Rough figures, taken from calculations and perturbed at random

* monoclinic ZrO2 (space group P21/c), C on O's site next to interstitial F: approximate DFT-HSE06 (remark: C_O–F_i(+3) can rearrange into a lower defect; C_O–F_i(+2) can rearrange into a lower defect; C_O–F_i can rearrange into a lower defect) transition level above valence band (+3/+2) 2.92 eV